According to ML-r2SCAN, PdTeSe4 [P2_1/c] has an average electron effective mass of 0.5 m0.